Neural-network predictions for known or invented materials (not simulated directly).

ML-r²SCAN+rVV10 and r²SCAN run on Be13Cu2Te14 in P21 finished: largest clamped film e31f = 0.254 C/m²